Estimated by a model fitted to DFT

Task: estimate the ML-predicted r2SCAN+rVV10 result for Fm-3m TaC(100) on Pmmn CuTe(001).
Answer: ideal work of separation 0.87 J/m2

Q: What does ML-predicted r2SCAN+rVV10 give for orthorhombic germanium monosulfide (100) with a rutile iridium oxide (101) overlayer (remark: this method failed a lab check: work of separation)?
A: The ideal work of separation is 1.2 J/m2.

Q: What does ML-predicted r2SCAN+rVV10 give for tetragonal thorium oxyselenide (001) with a monoclinic CuAl(10-1) overlayer (remark: this method failed a lab check: work of separation)?
A: The ideal work of separation is 0.74 J/m2.

Task: estimate the ML-predicted r2SCAN+rVV10 result for tetragonal Ta2Se(001) with a tetragonal HfSiS(001) overlayer.
Answer: ideal work of separation 0.59 J/m2

Q: What does ML-predicted r2SCAN+rVV10 give for hexagonal BaAg5(11-21) with an orthorhombic Ta5B6(010) overlayer?
A: The ideal work of separation is 2.93 J/m2.

Task: estimate the ML-predicted r2SCAN+rVV10 result for chalcopyrite magnesium germanium phosphide (101) with a monoclinic scandium tantalate (11-1) overlayer.
Answer: ideal work of separation 0.99 J/m2

Task: estimate the ML-predicted r2SCAN+rVV10 result for tetragonal Pd4Se(001) with a cubic LaCd(100) overlayer.
Answer: ideal work of separation 4.22 J/m2

Q: What does ML-predicted r2SCAN+rVV10 give for cubic indium antimonide (100) with a L21 Co2FeGa(100) overlayer (remark: this method failed a lab check: work of separation)?
A: The ideal work of separation is 2.26 J/m2.

Task: estimate the ML-predicted r2SCAN+rVV10 result for monoclinic zinc metasilicate (110) with a D03 triiron silicide (111) overlayer (remark: this method failed a lab check: work of separation).
Answer: ideal work of separation 1.7 J/m2

Task: estimate the ML-predicted r2SCAN+rVV10 result for monoclinic Ag2SiS3(001) with a cubic calcium(110) overlayer (remark: this method failed a lab check: work of separation).
Answer: ideal work of separation 1.9 J/m2

Q: What does ML-predicted r2SCAN+rVV10 give for P-3m1 HfTe2(0001) on I4/mmm ZrH2(101)?
A: The ideal work of separation is 0.7 J/m2.

Task: estimate the ML-predicted r2SCAN+rVV10 result for tantalum nitride (11-20) [P-6m2] with a hexagonal ZrNi3(10-10) overlayer.
Answer: ideal work of separation 4.57 J/m2

Task: estimate the ML-predicted r2SCAN+rVV10 result for the yttrium orthoaluminate (001)–ruthenium(0001) interface (remark: this method failed a lab check: a work of adhesion's change between two substrates).
Answer: ideal work of separation 1.78 J/m2

Q: What does ML-predicted r2SCAN+rVV10 give for rhombohedral RbSmSe2(0001) with an orthorhombic silver thiophosphate (010) overlayer?
A: The ideal work of separation is 0.33 J/m2.

Q: What does ML-predicted r2SCAN+rVV10 give for AlB2-type yttrium disilicide (10-10) with a rhombohedral LiPb(11-20) overlayer?
A: The ideal work of separation is 1 J/m2.

Q: What does ML-predicted r2SCAN+rVV10 give for cubic indium phosphide (100) with a trigonal platinum disulfide (0001) overlayer?
A: The ideal work of separation is 0.36 J/m2.